Output of a DFT surrogate:

Within ML-r2SCAN with hybrid band edges, 4H-SiC with an a-Tb₀.₈Mg₀.₂O₁.₄ overlayer (remark: a learned potential made the glass; this method failed a lab check; 4f levels left out) is found to have an electron barrier of -0.16 eV.
Within ML-DFT-r2SCAN, the (110) surface of Li9Ta3Au2Se2O19 (P1) (from the bulk band edges) is found to have an ionization energy of 5.67 eV.
Within ML-r2SCAN and r2SCAN+rVV10, Ba2S3 (I41md) is found to have a static dielectric constant of 14.0.
Li₆Ba₇ (Cmmm) was studied in ML-DFT-r2SCAN, where its estimated band gap equals 0.00 eV.